Output of a DFT surrogate for known or invented materials (not calculations).

the GaN(10-10)–Cr3Ga interface was studied in ML-r²SCAN with HSE06 band edges (remark: this method failed a lab check), where its barrier height ΦBn equals 0.96 eV.
Within ML-r²SCAN with HSE06 band edges, the InAlAs2(001)–TiAl2 interface (remark: this method failed a lab check) is found to have a barrier height ΦBn of 0.42 eV.
the GaN(0001)–ScNiGa2 interface was studied in ML-r²SCAN with HSE06 band edges (remark: this method failed a lab check), where its barrier height ΦBn equals 0.95 eV.
W5Si3 on α-Ga2O3(0001) was studied in ML-r²SCAN with HSE06 band edges (remark: this method failed a lab check), where its barrier height ΦBn equals 0.63 eV.
Within ML-r²SCAN with HSE06 band edges, the GaSb(110)–Y2In interface (remark: this method failed a lab check) is found to have a barrier height ΦBn of 0.24 eV.
the Si(100)–NbRh interface, with Ir segregation was studied in ML-r²SCAN with HSE06 band edges (remark: this method failed a lab check), where its barrier height ΦBn equals 0.59 eV.
the InAlAs2(110)–ScPd interface was studied in ML-r²SCAN with HSE06 band edges (remark: this method failed a lab check), where its barrier height ΦBn equals 0.34 eV.
Within ML-r²SCAN with HSE06 band edges, Zr5Te4 on AlGaN2(10-10) (remark: this method failed a lab check) is found to have a barrier height ΦBn of 1.44 eV.
the CdS(000-1)–Ti3SiC2 interface was studied in ML-r²SCAN with HSE06 band edges (remark: this method failed a lab check), where its barrier height ΦBn equals 0.13 eV.
the BAs(001)–MoAg interface was studied in ML-r²SCAN with HSE06 band edges (remark: this method failed a lab check), where its barrier height ΦBn equals 1.32 eV.
Within ML-r²SCAN with HSE06 band edges, the AlN(000-1)–Sc5Sn3 interface (remark: this method failed a lab check) is found to have a barrier height ΦBn of 2.10 eV.
VZn3 on GaAs(001) was studied in ML-r²SCAN with HSE06 band edges (remark: this method failed a lab check), where its barrier height ΦBn equals 0.70 eV.
the β-Ga2O3(100)–HfGe2 interface was studied in ML-r²SCAN with HSE06 band edges (remark: this method failed a lab check), where its barrier height ΦBn equals 0.15 eV.
the ZnO(0001)–PdTe2 interface was studied in ML-r²SCAN with HSE06 band edges (remark: this method failed a lab check), where its barrier height ΦBn equals -0.49 eV.
the CdZnTe2(001)–La3S4 interface was studied in ML-r²SCAN with HSE06 band edges (remark: this method failed a lab check), where its barrier height ΦBn equals 0.33 eV.
Within ML-r²SCAN with HSE06 band edges, the InP(110)–YC2 interface (remark: this method failed a lab check) is found to have a barrier height ΦBn of 0.15 eV.